Note: every value here is a machine-learned estimate of the named method's result; none was calculated or measured. Some random noise has been added.

For the Na(110)/LaAlO3(10-10) stack with 8.6e14 atoms/cm² of H between the layers (remark: not checked against measurements), surrogate DFT-r2SCAN gives the relaxed work of separation (cost per unit area of detaching the film, with the impurity on the more favourable face) as 1.1 J m⁻².
Checked the surrogate DFT-r2SCAN interface segregation energy (lowest-energy interface site minus semiconductor bulk site) for an extra F atom between lattice sites at the interface of Be5Au on Si(001) (remark: an idealized interface) and got -2.3 eV.
For the Zn_i defect at the interface of Si(110) with an overlayer of Cr3Si (remark: an idealized interface), surrogate DFT-r2SCAN gives the segregation energy (energy change on moving the dopant from inside the semiconductor to its most stable interface site) as -1.9 eV.
For Pd on Sr's site next to Y on Sr's site in tetragonal SrTiO3 (I4/mcm), the surrogate DFT-HSE06 association energy (positive if bound) for neutral defects is 0.83 eV.
Applied to an interface holding Cl at a dose of 1.3e15 cm^-2 between RuAl(110) and Re-terminated ReB2(0001) (remark: this method has passed no lab check, and failed one on pairs that react), surrogate r2SCAN+rVV10 gives the work of separation (relaxed, with the impurity staying on whichever surface gives the lower energy) as 1.8 J m⁻².
Note on H on O's site next to interstitial O in ZrSiO4 (I41/amd): binding energy (positive if they attract) (between neutral defects) with surrogate DFT-HSE06 is about 4.35 eV.
For reference, the surrogate DFT-HSE06 binding energy (positive if they attract) (between neutral defects) for a P atom occupying a Ge lattice site complexed with a C atom occupying a Si lattice site (PGe–CSi) in zinc blende SiGe (compositionally ordered alloy) is 0.1 eV.
For the TiAl(101)/PtCoO2(01-12) stack with S at a dose of 4.3e14 cm^-2 between the layers (remark: not checked against measurements), the work of separation after relaxation at the surrogate DFT-r2SCAN level of theory is 0.9 J m⁻².
In surrogate DFT-HSE06, the interstitial trapping energy (energy before capture minus energy after, neutral charge states throughout) associated with the defect in Si made by adding one Mo atom in an interstitial position to a vacancy decorated with three B on adjacent substitutional sites is 3.7 eV.
Density functional theory with surrogate DFT-r2SCAN puts the work of separation after relaxation for the Co(0001)/MoSi2(001) interface after the addition of an amount of Cl equivalent to 2/3 ML (remark: not checked against measurements) at 2.3 J m⁻².
